README: all listed values are machine-learned estimates of what the stated method would give and should not be cited as calculations or measurements. Some random noise has been added.

Note that the estimated HSE06 hybrid DFT complex binding energy (neutral defects, isolated defects minus complex) for a pair made of a substitutional Mn dopant and a substitutional Be dopant in α-germanium is 0.6 eV.
The estimated HSE06 hybrid DFT value of the interstitial binding energy (relative to the existing neutral cluster and a distant neutral interstitial, positive if bound) for the complex formed when one N atom in an interstitial position joins the dopant-decorated vacancy Mg4V in silicon is about 3.0 eV.
Method: estimated HSE06 hybrid DFT; property: binding energy (positive if they attract) (between neutral defects); structure: Al on Si's site next to B on Si's site in zinc-blende SiGe (F-43m, an ordered alloy); value: 0.0 eV.
System: a vacancy decorated with three Ga on adjacent substitutional sites in diamond-cubic Ge (Fd-3m) after capturing the N_i defect (remark: all defects neutral); functional: estimated HSE06 hybrid DFT; interstitial trapping energy: 4.6 eV.
Q: What is the estimated HSE06 hybrid DFT capture energy (drop in energy on adding one neutral interstitial to the neutral cluster) for a single Ta interstitial trapped by the vacancy-dopant cluster N2V in diamond-cubic Ge (No. 227)? A: 5.36 eV.
Here the pair binding energy (neutral pair from neutral constituents, positive if bound) for Ba on Ge's site next to interstitial B in zinc-blende SiGe (F-43m, an ordered alloy) is given by estimated HSE06 hybrid DFT as 3.3 eV.
Density functional theory with estimated HSE06 hybrid DFT puts the association energy (neutral defects, positive = bound) for the Mn-O pair (Mn(Si)–O(Si)) in Si-I at about 1.79 eV.
Next is Sr at a substitutional site neighboring Mg at a substitutional site (Sr_Ge–Mg_Ge) in germanium (Ge), where estimated HSE06 hybrid DFT puts the binding energy (positive if they attract) (between neutral defects) at 2.5 eV.
We report the estimated HSE06 hybrid DFT binding energy of the added interstitial for the defect in diamond-cubic Ge made by adding an interstitial Zn atom to a cluster of two Ga substituted next to a vacancy (remark: all defects neutral) as 3.71 eV.
Our estimated HSE06 hybrid DFT estimate of the capture energy (drop in energy on adding one neutral interstitial to the neutral cluster) for a cluster of four Te substituted next to a vacancy in Si with Al at an interstitial site attached is 0.3 eV.
In the case of a Se_Si-O_Si pair in Si-I, the binding energy (energy cost of separating the pair) for neutral defects from estimated HSE06 hybrid DFT is 2.5 eV.
The estimated HSE06 hybrid DFT result for the binding energy Eb (positive = bound) for neutral defects of the complex formed by the N interstitial and a Se substitutional in Si (silicon) is 1.22 eV.
For reference, the estimated HSE06 hybrid DFT association energy for neutral pair from neutral constituents (energy released on pairing) for a pair made of gold incorporated on the germanium sublattice and antimony incorporated on the silicon sublattice in zincblende Si0.5Ge0.5 (F-43m, no. 216, alloy in an ordered configuration) is about 1.5 eV.
Question: For a nearest-neighbor Br(Si)–Fe(Ge) pair in zinc-blende Si₀.₅Ge₀.₅ (F-43m, cubic, an ordered alloy), what is the E_bind for neutral pair from neutral constituents (positive = bound) in estimated HSE06 hybrid DFT? Answer: 2.0 eV.
Next is the (Se_Si + Ptᵢ) complex in diamond cubic silicon (#227), where estimated HSE06 hybrid DFT puts the binding energy (positive if they attract) (between neutral defects) at 0.61 eV.
Here the binding energy (positive if they attract) (between neutral defects) for the Mn–Sb complex (Mnᵢ–Sb_Si) in zincblende SiGe (atomically ordered alloy) is given by estimated HSE06 hybrid DFT as 0.2 eV.
